Y3Mg5Sc2 [R3m]; ML-r²SCAN; position of the reflectivity dip 540 nm
BaNbPtGa [R3m]; ML-r²SCAN; position of the reflectivity dip 528 nm
Mn7As6Pd2Au2 [Im-3m]; ML-r²SCAN; position of the reflectivity dip 493 nm
Mn5FeIr3 [Cmcm]; ML-r²SCAN; position of the reflectivity dip 542 nm
Pd2SnGe2 [C2/m]; ML-r²SCAN; position of the reflectivity dip 597 nm
La3RhPd2Al3 [Amm2]; ML-r²SCAN; position of the reflectivity dip 471 nm
Zr2Pd2ZnAuIn2 [P-4m2]; ML-r²SCAN; position of the reflectivity dip 493 nm
CsRh2O4 [Pnma]; ML-r²SCAN; position of the reflectivity dip 639 nm
Pt2CuZn3 [P-3m1]; ML-r²SCAN; position of the reflectivity dip 418 nm
LaY2NaSe4 [P2/m]; ML-r²SCAN; position of the reflectivity dip 499 nm
LaYGe2 [P4_2/nnm]; ML-r²SCAN; position of the reflectivity dip 581 nm
YZrGa2 [Fm-3m]; ML-r²SCAN; position of the reflectivity dip 504 nm